ML estimates for real and hypothetical materials.

Calculations on amorphous SiPON (35.8 at.% Si, 1.5 at.% P, 37.6 at.% O and 25.1 at.% N) with ML-r²SCAN with HSE06's shift (remark: a learned potential made the glass; this method failed a lab check) yield an estimated E_g (Tauc) of 5.3 eV. With ML-r2SCAN, we obtain for the (0001) surface of AcMo6Se8 (R-3) a CO adsorption energy (r2SCAN) of -1.2 eV. Calculations on amorphous niobium boron oxide (Nb0.52B0.48O2.02) with ML-r²SCAN+rVV10 (remark: a learned potential made the glass) yield a ρ of 3.4 g/cm^3. With ML-r2SCAN, we obtain for HfSiO4 with a Ta3Al metal gate (remark: a learned potential made the glass) a work per unit area to separate the interface without relaxation of 1.6 J/m². With ML-r²SCAN+rVV10, we obtain for tetragonal Cd2SnSiTe4(211) surface (I-4) a specific surface energy of 0.3 J/m². With ML-DD-RSH-CAM, we obtain for Sb on Te's site in MgTe (F-43m) (remark: further charges may be stable) a (-/0) charge transition level above the VBM of 1.5 eV. Calculations on monoclinic ZrO2 (111) on Cu2O (110) with ML-r²SCAN+rVV10 with HSE06 band edges yield a valence-band offset (ZrO2 minus Cu2O) of -2.8 eV. Calculations on Ce (001) on top of Mg-terminated KMgF3 (001) with ML-r²SCAN+rVV10 with HSE06 band edges yield a Φ_Bn of 2.6 eV. Calculations on tetragonal GaSn2Sb (I-42d) with ML-r²SCAN+rVV10 yield a plasma energy ħω_p of 0.9 eV. Calculations on Sr in dilute solid solution in cubic Ir (Fm-3m) with ML-r2SCAN yield a heat of solution with respect to the pure elemental solute of 3.5 eV. Calculations on triclinic PtWO4 (P-1) with ML-r²SCAN+U yield a m_h of 1.6 m_e. Calculations on rhodium in titanium at 500 K with ML-r2SCAN yield a grain boundary segregation free energy of -0.5 eV. With ML-r²SCAN0, we obtain for monoclinic Ac3Sn3As4Au6F57 (P21) an ε_s of 4.9. Calculations on monoclinic Rb2Al2Se7 (C2/c) with ML-r²SCAN+rVV10 yield a m_h of 2.4 m_e. Calculations on orthorhombic Y4CoN2(010) surface (Cmcm) with ML-r2SCAN yield a specific surface energy of 1.1 J/m². Calculations on Fm-3m GdSb(100) on Fm-3m Cu(111), fit 4 with ML-r²SCAN+rVV10 (remark: this method failed a lab check) yield an ideal work of separation of 1.9 J/m². With an ML model of a dielectric-dependent hybrid + spin-orbit coupling, we obtain for the PbTiO3/KNbO3 interface, pseudomorphic on Ba0.5Pb0.5TiO3(001) (remark: this method failed a lab check) a valence-band offset (PbTiO3 minus KNbO3) of 1.0 eV. Calculations on monoclinic NaMnH3BP2S10 (C2/c) with ML-r²SCAN+U yield a G of 8 GPa. With ML-r2SCAN, we obtain for Ni-Si glass (19 at.% Si, balance Ni) (remark: a learned potential made the glass) an energy of formation ΔE_f of -0.2 eV atom⁻¹. Calculations on amorphous ZrSiTiON (14.3 at.% Zr, 11.7 at.% Si, 11.7 at.% Ti, 36.1 at.% O and 26.2 at.% N) with ML-r2SCAN (remark: a learned potential made the glass) yield a dielectric constant κ (static) of 21. With ML-r²SCAN+rVV10, we obtain for Ba3Nb2O8 (0001) covered by BaMg2As2 (0001) (remark: this method failed a lab check) an ideal work of separation of 0.9 J/m². With ML-r2SCAN, we obtain for Au3Zn on BP(110) an energy per unit interface area of 1.5 J/m². With ML-HSE06 + spin-orbit coupling, we obtain for the In0.25Ga0.75As0.5625P0.4375/CdSe interface, pseudomorphic on GaSb(110) (remark: this method failed a lab check) a conduction-band offset (CdSe minus In0.25Ga0.75As0.5625P0.4375) of 0.2 eV. Calculations on orthorhombic EuMgPd (Pnma) with ML-r2SCAN yield a plasma energy ħω_p of 3.2 eV.